Estimated by a model fitted to DFT

Pnma SrNbO$_3$(010) on top of Cmcm YSi(111); ML-predicted r2SCAN+rVV10; work of separation 1.8 J/m²
Fm$\bar{3}$m PtSn$_2$(111) on top of Pnma HfSi(001); ML-predicted r2SCAN+rVV10; work of separation 1.74 J/m²
Fm$\bar{3}$m ScB$_{12}$(100) on top of Fd$\bar{3}$m NdPt$_2$(110); ML-predicted r2SCAN+rVV10; work of separation 3.44 J/m²
Pnma GdGaO$_3$(110) on top of P6$_3$22 BaAl$_2$O$_4$(0001); ML-predicted r2SCAN+rVV10; work of separation 2.51 J/m²
P4/mbm V$_3$B$_2$(100) on top of P4/mmm CoPt(001); ML-predicted r2SCAN+rVV10; work of separation 5.38 J/m²
Fm-3m Ni(100) on I-42d CuPN2(110); ML-predicted r2SCAN+rVV10 (remark: this method failed a lab check: work of separation); work of separation 2.98 J/m²
P4/nmm ZrSiS(001) on top of Pm$\bar{3}$m TbZn(100); ML-predicted r2SCAN+rVV10; work of separation 2.36 J/m²
Pn$\bar{3}$m SiC$_2$N$_4$(100) on top of Fm$\bar{3}$m SrTe(100); ML-predicted r2SCAN+rVV10; work of separation 0.77 J/m²
P4/mmm MnPt(101) on P63mc ZnO(10-10); ML-predicted r2SCAN+rVV10 (remark: this method failed a lab check: work of separation); work of separation 1.71 J/m²
I$\bar{4}$2d CdGeAs$_2$(110) on top of I$\bar{4}$2d AgInS$_2$(110); ML-predicted r2SCAN+rVV10; work of separation 1.18 J/m²
P$\bar{3}$m1 ZrTe$_2$(0001) on top of Pm$\bar{3}$m Ti$_3$AlN(100); ML-predicted r2SCAN+rVV10; work of separation 1 J/m²
R$\bar{3}$m LiRhO$_2$(0001) on top of R$\bar{3}$ Ba$_2$BiSbO$_6$(10$\bar{1}$1); ML-predicted r2SCAN+rVV10; work of separation 1.5 J/m²
P63/mmc Mg(10-10) on P63/mmc Os(10-11); ML-predicted r2SCAN+rVV10; work of separation 3.48 J/m²
Pmc21 ScAlN2(010) [wurtzite (10-10)] on P21/m TiS3(001); ML-predicted r2SCAN+rVV10; work of separation 0.87 J/m²
Mg(0001)/α-silicon nitride-structured Si$_3$N$_4$(0001) interface; ML-predicted r2SCAN+rVV10 (remark: this method failed its lab check); work of separation 1.69 J/m²
Cmcm TiSi$_2$(021) on top of Pm$\bar{3}$m FeNi$_3$(110); ML-predicted r2SCAN+rVV10; work of separation 4.35 J/m²
P$\bar{3}$m1 ZrTe$_2$(0001) on top of I4/m Ti$_5$Se$_4$(110); ML-predicted r2SCAN+rVV10; work of separation 0.55 J/m²
I4/mcm Ta$_2$Ni(110) on top of R$\bar{3}$ MgTiO$_3$(0001); ML-predicted r2SCAN+rVV10 (remark: this method failed a lab check: work of separation); work of separation 2.87 J/m²
P2$_1$/m MoTe$_2$(001) on top of Pnma ThS$_2$(100); ML-predicted r2SCAN+rVV10 (remark: this method failed a lab check: work of separation); work of separation 0.25 J/m²
Pbam Ru5Si3(110) on I-4 BAsO4(100); ML-predicted r2SCAN+rVV10 (remark: this method failed a lab check: work of separation); work of separation 1.19 J/m²
Sc(0001)/MoN(10$\bar{1}$1) interface; ML-predicted r2SCAN+rVV10 (remark: this method has passed no lab check, and failed one on pairs that react); work of separation 4.11 J/m²
Fm$\bar{3}$m ScSe(100) on top of P6$_3$/mmc Ti$_2$AlC(0001); ML-predicted r2SCAN+rVV10; work of separation 2.55 J/m²
P6$_3$mc ZnO(0001)A on top of R$\bar{3}$ MgPSe$_3$(0001); ML-predicted r2SCAN+rVV10; work of separation 1.08 J/m²
P6/mmm YGa$_2$(0001) on top of P$\bar{3}$m1 CaMg$_2$Bi$_2$(0001); ML-predicted r2SCAN+rVV10 (remark: this method failed a lab check: work of separation); work of separation 1.43 J/m²